Machine-learning estimates, not calculations

At the estimated HSE06 level, Ta migration by the interstitial mechanism in YOF [R-3m] (rhombohedral, charge +1) shows a migration barrier of 1.6 eV.